Estimates, from a fitted model

Columns: ML-estimated volume per atom [Å³]; ML-estimated enthalpy of formation ΔH_f [eV/atom]
V₀.₀₅CoP₀.₉₅O₄ is 11.36 -2.0
LuCo0.2Ru0.8C2 is 12.05 -0.37
Ho₃Mg₉Cr₂ is 23.2 -0.04
SrMg2P8Te9 is 27.6 -0.41
K₂Sr₃Mn₂As₆O₂₁ is 14.57 -2.1
LiScB₄H₁₆ is 9.76 -0.23
Zr₂SiNi₂ is 15.48 -0.76
Sb₃Te₄Cl₅O₁₀ is 19.32 -1.2